Output of a DFT surrogate for real and hypothetical materials (not first-principles results).

With ML-r2SCAN meta-GGA, we obtain for La₈Y₄Cr₅C₁₅ (P3̄) an ω_p of 1.36 eV.
With ML-r2SCAN+rVV10, we obtain for amorphous Ge27Sn13Se60 (remark: a learned potential made the glass) a Young's modulus (Y) of 21.3 GPa.
Calculations on Ba2ZnSe2S (Cmc21) (at 300 K) with ML-r2SCAN meta-GGA yield an isotopically pure lattice thermal conductivity of 1.43 W m-1 K-1.
Calculations on P63mc AlN(10-10) on F-43m GaAs(110) with ML-r2SCAN+rVV10 with HSE06 band edges yield a ΔE_v (AlN relative to GaAs) of -2.32 eV.